Estimates, from a fitted model

For each compound: ML-estimated thermal conductivity κ [W/mK]; ML-estimated highest Raman-active frequency [wavenumbers]
K0.55Li0.16Ag0.24InTe2, 0.54 267
Ba2SrLaAsP2, 0.8 260
KAl2AgSe4, 0.79 402
Cd7P2Sb6Sr5, 1.1 223
Ag2.98Li0.02SbS4, 0.48 372
MgSnP2, 7.8 370
Y0.43Ga0.57N, 7.3 709
Hf3Zn3N4, 15 592
CsF0.03Br0.97, 0.76 86.1
Be2Yb2O5 (C2/c), 5.5 903
Mg2PdO4, 8 658
AsCl3O, 1.2 862
Cu0.68Ag0.3Ga0.25In0.75Te2, 1.5 201
BaSiSnO5, 2.7 1007
Li6Bi3RhO9, 1.4 671
PrAgS2, 1.0 277